1. Bi<sub>3</sub>AsO<sub>7</sub> (space group P-1), H in an interstitial position (H<sub>i</sub>): ML-DFT-HSE06 (remark: further charges may be stable) transition level above valence band (+1/0) 2.91 eV
2. WMo<sub>2</sub>Te<sub>4</sub>Se<sub>2</sub> (space group Pmna), W-site Y (Y<sub>W</sub>): ML-DFT-HSE06 (remark: further charges may be stable) transition level above valence band (+1/0) 0.11 eV
3. Ba<sub>4</sub>MgSi<sub>2</sub>N<sub>6</sub> (space group Fddd), Si-site P (P<sub>Si</sub>): ML-r2SCAN with HSE06 band edges (remark: further charges may be stable) transition level above valence band (+1/0) 2.56 eV
4. Zn<sub>2</sub>Sn<sub>2</sub>As<sub>3</sub>P (space group C2), Sn-site Sb (Sb<sub>Sn</sub>): ML-DD-RSH-CAM (remark: further charges may be stable) transition level above valence band (+1/0) 1.06 eV
5. In<sub>2</sub>Se<sub>3</sub> (space group I4<sub>1</sub>/amd), H in an interstitial position (H<sub>i</sub>): ML-DFT-HSE06 (remark: further charges may be stable) transition level above valence band (+1/0) 1.16 eV
6. AlSi<sub>6</sub>P (space group R3m), P self-interstitial (P<sub>i</sub>): ML-DFT-HSE06 (remark: further charges may be stable) transition level above valence band (+1/0) 0.60 eV
7. HgS (space group P3<sub>2</sub>21), S self-interstitial (S<sub>i</sub>): ML-r2SCAN+rVV10 with HSE06 band edges (remark: further charges may be stable) transition level above valence band (+1/0) 0.71 eV
8. Ca<sub>2</sub>YIn<sub>3</sub>Se<sub>10</sub> (space group Pmna), Se-on-In antisite defect (Se<sub>In</sub>): ML-DFT-HSE06 (remark: further charges may be stable) transition level above valence band (+1/0) 0.56 eV
9. Hg6Ge2Se9S (space group P-1), interstitial Se: ML-r2SCAN+rVV10 with HSE06 band edges (remark: further charges may be stable) transition level above valence band (+1/0) 0.55 eV
10. CaAs<sub>2</sub>O<sub>6</sub> (space group P-31m), As-site Mo (Mo<sub>As</sub>): ML-r2SCAN with HSE06 band edges (remark: further charges may be stable) transition level above valence band (+1/0) 3.05 eV
11. MgZn7Se8 (space group F-43m), Al on Mg's site: ML-DFT-HSE06 (remark: further charges may be stable) transition level above valence band (+1/0) 2.50 eV
12. Ba<sub>2</sub>CaTc<sub>4</sub>PbO<sub>16</sub> (space group I2<sub>1</sub>2<sub>1</sub>2<sub>1</sub>), Ba-site Si (Si<sub>Ba</sub>): ML-DD-RSH-CAM (remark: further charges may be stable) transition level above valence band (+1/0) 2.10 eV
13. Na3(CO3)F (space group R-3c), interstitial F: ML-r2SCAN with HSE06 band edges (remark: further charges may be stable) transition level above valence band (+1/0) 0.70 eV
14. GaSe (space group R3m), Se-site Cl (Cl<sub>Se</sub>): ML-r2SCAN+rVV10 with HSE06 band edges (remark: further charges may be stable) transition level above valence band (+1/0) 1.14 eV
15. YInTe<sub>3</sub> (space group R3m), Y-site Ba (Ba<sub>Y</sub>): ML-DFT-HSE06 (remark: further charges may be stable) transition level above valence band (+1/0) 0.02 eV
16. CaB<sub>2</sub>C<sub>2</sub> (space group I4/mcm), B-site Si (Si<sub>B</sub>): ML-r2SCAN with HSE06 band edges (remark: further charges may be stable) transition level above valence band (+1/0) 0.97 eV
17. CaCd<sub>11</sub>Zn<sub>4</sub>S<sub>16</sub> (space group I-42m), Cd-on-Ca antisite defect (Cd<sub>Ca</sub>): ML-r2SCAN with HSE06 band edges (remark: further charges may be stable) transition level above valence band (+1/0) 0.01 eV
18. AlS (space group P-62c), Al self-interstitial (Al<sub>i</sub>): ML-DFT-HSE06 (remark: further charges may be stable) transition level above valence band (+1/0) 2.06 eV
19. Ag2HgSnTe3S (space group Cm, #8), silicon replacing mercury: ML-DD-RSH-CAM (remark: further charges may be stable) transition level above valence band (+1/0) 0.53 eV
20. MgHg<sub>2</sub>Te<sub>3</sub> (space group Imm2), Te self-interstitial (Te<sub>i</sub>): ML-r2SCAN+rVV10 with HSE06 band edges (remark: further charges may be stable) transition level above valence band (+1/0) 0.31 eV
21. Ag<sub>2</sub>InGaO<sub>4</sub> (space group P-3m1), O-site F (F<sub>O</sub>): ML-DFT-HSE06 (remark: further charges may be stable) transition level above valence band (+1/0) 1.67 eV
22. SrCa<sub>2</sub>O<sub>3</sub> (space group R-3m), Sr-on-Ca antisite defect (Sr<sub>Ca</sub>): ML-DD-RSH-CAM (remark: further charges may be stable) transition level above valence band (+1/0) 1.18 eV
23. ZnInFeO<sub>4</sub> (space group R3m), O self-interstitial (O<sub>i</sub>): ML-DD-RSH-CAM (remark: further charges may be stable) transition level above valence band (+1/0) 1.85 eV